- BeAl2O4 (101) grown on BeSiN2 (010): ML-r²SCAN+rVV10 (remark: this method failed a lab check) work of separation 2.16 J/m²
- La7CrSe4 (P42/n): ML-hybrid DFT (HSE06) estimated band gap 0.00 eV
- monoclinic CoPtGa2O6 (C2/c), neutral O vacancy, under oxygen-rich conditions: ML-r²SCAN+U defect formation energy 3.24 eV
- triclinic LiMg2Zn2AsS6 (P1): ML-hybrid DFT (HSE06) estimated band gap 2.97 eV
- amorphous As0.74Sb0.26: ML-r²SCAN+rVV10 (remark: a learned potential made the glass) density 5.34 g/cm³
- baryte-structured BaSO4 (001) with a Re (0001) overlayer: ML-r²SCAN+rVV10 with HSE06 band edges electron barrier 3.84 eV
- monoclinic Sr2Sc2O2Te3 (C2/m): ML-r²SCAN and r²SCAN+rVV10 static permittivity 16.3
- orthorhombic Ga2GdSbO7 (Imma): ML-DFT (r2SCAN) static permittivity 19.2
- (301)-oriented orthorhombic Cu2GeO3 surface (Pnma): ML-RPBE adsorption energy of H by RPBE 0.31 eV
- P63/mmc MoSe2(0001) on Pnma NiSi(001), fit 3: ML-r²SCAN+rVV10 (remark: this method failed a lab check) work of separation 0.70 J/m²
- Th2Te3Se (P21/m), (10-1) surface: an ML model of the study of adsorption in HSE06+D4 (starting from r²SCAN's structures) adsorption energy of H by HSE06+D4 0.59 eV
- ZnO (0001) with a PdGe overlayer: ML-r²SCAN with HSE06 band edges (remark: this method failed a lab check) electron barrier 0.20 eV
- amorphous Al48Sc43Si9 oxide: ML-DFT (r2SCAN) (remark: a learned potential made the glass) formation energy -3.33 eV/atom
- Ba4Hf3Ta8O23 (P-3m1): ML-DFT (r2SCAN) plasma frequency 2.02 eV
- Ac3Al3ZnSe4S6 (Cc): ML-DFT (r2SCAN) shear modulus 23.7 GPa
- cubic Mn6TiO8 (Fm-3m), Mn antisite on the O site: ML-r²SCAN with HSE06 band edges (remark: further charges may be stable) transition level above valence band (+1/0) 1.90 eV
- (20-1)-oriented monoclinic GeAs surface (C2/m), from the bulk band edges: ML-r²SCAN+rVV10 ionization energy 4.78 eV
- amorphous S0.76Te0.24: an ML model of a learned potential density 3.19 g/cm³
- rhombohedral ScSiSe3 (R-3), Sb on the Se site, at the chemical potential limit most favorable to the defect: ML-r²SCAN+rVV10 with HSE06 band edges (remark: further charges may be stable) formation energy with Fermi level in mid gap 1.92 eV
- amorphous aluminum silicon boron oxynitride (Al0.41Si0.3B0.29O0.45N0.8): ML-r²SCAN+rVV10 (remark: a learned potential made the glass) density 2.81 g/cm³
- tetragonal Sc16Nb3CuAsP15 (P4/mcc): ML-DFT (r2SCAN) phonon-limited resistivity at 300 K 45.0 μΩ cm
- trigonal AcBiZrO6 (P312): ML-hybrid DFT (HSE06) estimated band gap 3.32 eV
- tetragonal Ag3ScIn2Te6 (I-42d): ML-r²SCAN and r²SCAN+rVV10 electronic permittivity 8.5
- monoclinic Pb2Ti5O12 (P21/m): ML-r²SCAN+U+rVV10 bulk modulus 101 GPa